Estimated by a model fitted to DFT

Compound, Case, Theory, Result
4H-SiC, Sc_Si-K_i pair, ML-predicted HSE06, binding energy (positive if they attract) (Sc_Si(0) + K_i(+1) → Sc_Si–K_i(+1)) 0.49 eV
monoclinic ZrO2, Ba_Zr-Y_Zr complex, ML-HSE06, equilibrium binding energy at the host's own trapped hole's level 0.28 eV
monoclinic HfO2, O on the Hf site paired with a Cr interstitial, ML-HSE06, binding energy (positive if they attract) (O_Hf(0) + Cr_i(+2) → O_Hf–Cr_i(+2)) 2.11 eV
α-Al2O3, Sn_Al-Zr_Al pair, ML-HSE06, binding energy of the pair in charge state -2 1.04 eV